Values estimated by a neural network for materials that may not exist (not first-principles results).

[ML-r²SCAN] PrOI in P4/nmm (remark: 4f levels left out): estimated band gap = 4.15 eV
[ML-r²SCAN] dicesium plutonium hexachloride in P3̄m1: estimated band gap = 1.22 eV
[ML-r²SCAN] Ba₂La₂Bi₃ in R3m: estimated band gap = 0.00 eV
[ML-r²SCAN] ScNb₃Sn₂C₂ in Pmma: estimated band gap = 0.00 eV
[ML-r²SCAN] Co₉SiRh₁₄O₃₂ in Imma: estimated band gap = 0.43 eV
[ML-r2SCAN+U] Rb₂Fe(HNO₄)(H₂NO₄)F₂ in P2₁: estimated band gap = 3.06 eV
[ML-r²SCAN] Hf2IrNb4C5 in P3m1: estimated band gap = 0.00 eV
[ML-r²SCAN] Y₁₂MgCo₅ in Immm: estimated band gap = 0.00 eV
[ML-r²SCAN] Sc2Pt9Sb in P4/mmm: estimated band gap = 0.00 eV
[ML-r²SCAN] K₂Na₃Re₃B₄ in P2₁/m: estimated band gap = 0.00 eV
[ML-r²SCAN] Cu₂Nb₃O₁₀ in Cmmm: estimated band gap = 0.00 eV
[ML-r²SCAN] GdMn₆Al₄Ga in P2₁/c: estimated band gap = 0.00 eV